# Machine-learning estimates for real and hypothetical materials (not simulated directly)

ML-r2SCAN+rVV10 predicts that the (01-11) face of trigonal GaSnSb (gallium tin antimonide) in P3m1, trigonal has a surface energy of 0.7 J/m2.